These calculated values have been blurred a little, so none is exact.

The approximate r2SCAN+rVV10 W_sep for cubic LuMg (111) deposited on hexagonal perovskite Ba₅Nb₄O₁₅ (0001) (remark: this method failed a lab check: work of separation) is 3.0 J/m².
Approximate r2SCAN+rVV10 W_sep for I41/amd YSi2(001) on P63/mmc MoS2(0001) (remark: this method failed a lab check: work of separation): about 0.25 J/m².
The approximate r2SCAN+rVV10 number for the W_sep of cubic LaRu₂ (111) deposited on orthorhombic BaCl₂ (001) (remark: this method failed a lab check: work of separation) is about 0.33 J/m².
Next is Pnma LaLuO3(001) on Pbcn Rh2S3(001), where approximate r2SCAN+rVV10 puts the W_sep at about 1.67 J/m².
In this work, the W_sep for a film of Tl (0001) on CrB-type VB (111) at the approximate r2SCAN+rVV10 level is about 1.55 J/m².
Approximate r2SCAN+rVV10 | trigonal TiS₂ (0001) deposited on rhombohedral MgAl₂Se₄ (0001) | W_sep | 0.15 J/m²
Result for hexagonal TiB₂ (0001) deposited on orthorhombic Sb₂S₃ (100) (remark: this method failed a lab check: work of separation), approximate r2SCAN+rVV10 level, W_sep: about 3.4 J/m².
For reference, the approximate r2SCAN+rVV10 W_sep for Im-3m Mo(111) on P-3m1 MgAl2C2(0001) (remark: this method failed a lab check: work of separation) is 2.6 J/m².
System: cubic NbC (100) deposited on orthorhombic Rb₂S₃ (110) (remark: this method failed a lab check: work of separation); functional: approximate r2SCAN+rVV10; W_sep: about 0.44 J/m².
Note that the approximate r2SCAN+rVV10 W_sep for rhombohedral HgIn (101̄4) deposited on hexagonal Ti₂AlC (0001) is 3.5 J/m².
For a film of Sn (100) on cubic perovskite-type KTaO₃ (110) (remark: this method failed a lab check: a work of adhesion's change between two substrates), we find the approximate r2SCAN+rVV10 W_sep to be 0.13 J/m².
